Predictions of a model fitted to DFT for possibly hypothetical materials (not calculations).

Cu2PtO3 [I222]; ML-HSE06; birefringence 0.206
monoclinic CrNpO$_6$ [C2]; ML-r2SCAN+rVV10; predicted least direct gap 1.47 eV
tetragonal TiMoSb [P4/nmm]; ML-r²SCAN; spin polarisation of current 5 %
Ga4FePt5RhAu5 [R-3m]; ML-r²SCAN; permittivity at 633 nm (ε2) 18.0
C1 Fe1 O4 Tl1 [P2₁/c]; ML-r2SCAN+U; longitudinal sound speed 3.82 km/s
LuCu2O4 [I41/a]; ML-r²SCAN; hole mass (along c) 5.7 m_e
tetragonal Y$_8$MnNb$_7$C$_{16}$ [I$\bar{4}$]; ML-r²SCAN; permittivity at 633 nm (ε2) 15.0
FeGa2Si [I-4]; ML-r²SCAN; size of the spin polarisation at Fermi level 1.1 %
tetragonal Hf$_2$TiRhN [P4/mmm]; ML-r²SCAN (remark: probably metallic, and in good metals electrons carry most of the heat); minimum lattice thermal conductivity 1.02 W/(m K)
monoclinic Rb$_9$Tl$_3$ZnAg$_2$Br$_{16}$ [P2$_1$/m]; ML-r2SCAN shifted to the HSE06 gap + SOC; predicted onset above band gap 0.135 eV
Ca2LaVO7 [R-3], at 300 K; ML-r²SCAN; heat capacity weighted anharmonic linewidth percent of frequency 5.74
tetragonal AgCuHgSiS$_4$ [I$\bar{4}$], aluminum dopant on a silicon site, Δμ at the growth limit of lowest defect ΔH$_f$; ML-r2SCAN with HSE06 band edges (remark: further charges may be stable); formation energy with Fermi level at valence band top (charge 0) 1.24 eV